Machine-learning estimates, not calculations

wurtzite gallium nitride, pair made of N-site Cl and Ga-site In by surrogate hybrid DFT (HSE06) => binding energy (positive if they attract) (Cl_N(0) + In_Ga(0) → Cl_N–In_Ga(0)) 0.25 eV
alpha-Al2O3 (R-3c), B on Al's site next to Y on Al's site by ML-hybrid DFT (HSE06) => binding energy (positive if they attract) (B_Al(+1) + Y_Al(+1) → B_Al–Y_Al(+2)) 0.56 eV
monoclinic HfO2 (P21/c), interstitial Ni next to interstitial O by ML-hybrid DFT (HSE06) (remark: shallow levels aren't counted) => transition level above valence band (-1/-2) 3.76 eV
w-aluminum nitride, pair made of Al-site Mg and Al-site Ta by ML-hybrid DFT (HSE06) => binding energy (positive if they attract) (Mg_Al(-1) + Ta_Al(0) → Mg_Al–Ta_Al(-1)) 0.12 eV
monoclinic zirconia, pair made of O-site F and an interstitial N atom by estimated hybrid DFT (HSE06) => binding energy (positive if they attract) (F_O(+1) + N_i(-1) → F_O–N_i(0)) 0.51 eV
4H-silicon carbide (P6_3mc, no. 186), pair made of Si-site F and C-site O by surrogate hybrid DFT (HSE06) (remark: shallow levels aren't counted) => transition level above valence band (+2/+1) 0.69 eV
beta-gallium oxide (C2/m, no. 12), pair made of Ga-site In and Ga-site W by ML-predicted hybrid DFT (HSE06) (remark: shallow levels aren't counted) => transition level above valence band (+2/+1) 2.38 eV
α-quartz germanium dioxide (P3_121, no. 152), pair made of O-site S and an interstitial Ni atom by ML-estimated hybrid DFT (HSE06) (remark: shallow levels aren't counted) => transition level above valence band (+1/0) 2.9 eV
HfZrO4 (Pc), Ta on Hf's site next to Zn on Zr's site, an ordered alloy by estimated hybrid DFT (HSE06) => binding energy (positive if they attract) (Fermi level at the host's own trapped hole's level) 0.15 eV
α-quartz silica (P3_221, no. 154), pair made of Si-site Zn and an interstitial Cu atom by ML-predicted hybrid DFT (HSE06) => binding energy (positive if they attract) (Zn_Si(0) + Cu_i(+1) → Zn_Si–Cu_i(+1)) 3.22 eV